Task: estimate the ML-HSE result for F11 In4 Li15 O9 Pb1 [Pm].
Answer: estimated VBM–CBM gap 3.25 eV

Task: estimate the ML-r2SCAN+rVV10 result for Cu$_{3}$Au (100) grown on Si (110) (remark: this method failed a lab check).
Answer: work of separation W$_{sep}$ 3.06 J/m²

Task: estimate the ML-r²SCAN result for the (110) surface of AgHg2BSe4 [Pmn21] (from the bulk band edges).
Answer: ionization potential 5.44 eV

Q: What does ML-r2SCAN+rVV10 give for amorphous Ba49Hf37Ti14 oxide (remark: a learned potential made the glass)?
A: The energy of formation is -3.45 eV/atom.

Q: What does ML-r2SCAN+rVV10 with HSE06 band edges give for SrAg$_{5}$ (11$\bar{2}$1) on a rhombohedral LaAlO$_{3}$ (11$\bar{2}$0) substrate (remark: this method failed a lab check)?
A: The barrier height Φ$_{Bn}$ is 1.26 eV.

Task: estimate the ML-r2SCAN with HSE06 band edges result for Al on O's site in CaMg3(CO3)4 [R32] (remark: further charges may be stable).
Answer: E(0/1−) - E$_{VBM}$ 4.64 eV

Q: What does ML-r²SCAN give for Bi3 Li2 Na1 S6 [C2/m]?
A: The average electron effective mass is 0.34 mₑ.

Q: What does ML-r²SCAN give for Au7 Pt2 [P$\bar{3}$1m]?
A: The estimated VBM–CBM gap is 0.00 eV.

Q: What does an ML model of a learned potential give for amorphous As14Si34Te8S44?
A: The mass density is 2.40 g/cc.

Q: What does ML-r²SCAN give for Sc6Pd5Sb [Cmmm]?
A: The estimated VBM–CBM gap is 0.00 eV.

Q: What does ML-r²SCAN give for MnAu3In [P21/m]?
A: The estimated VBM–CBM gap is 0.00 eV.

Task: estimate the ML-r2SCAN with hybrid band edges result for a-Sc$_{0.8}$Sn$_{0.2}$O$_{1.6}$ in contact with GaN (remark: a learned potential made the glass; this method failed a lab check).
Answer: E$_{c}$(Sc$_{0.8}$Sn$_{0.2}$O$_{1.6}$) - E$_{c}$(GaN) 0.94 eV